Values estimated by a neural network (not calculations):

Calculations on the neutral point defect V_Pd in monoclinic ScPdPt2 (Cm, #8) (palladium chemical potential at its upper limit) with ML-r2SCAN yield an E_f of 1.5 eV. With ML-r2SCAN+rVV10, we obtain for the neutral point defect V_Te in orthorhombic ScAuTe4 (Cmc21, #36) (tellurium chemical potential at its upper limit) an E_f of 0.8 eV.